Estimated by a model fitted to DFT

A defect pair of substitutional C on the O site and substitutional B on the Al site in α-alumina (R-3c) was studied in ML-predicted HSE, where its binding energy (positive if they attract) (B_Al(0) + C_O(0) → B_Al–C_O(0)) equals 1.29 eV.
A defect pair of Co in an interstitial position and substitutional Te on the O site in β-gallium oxide was studied in surrogate HSE, where its binding energy (positive if they attract) (Te_O(0) + Co_i(+2) → Te_O–Co_i(+2)) equals 0.11 eV.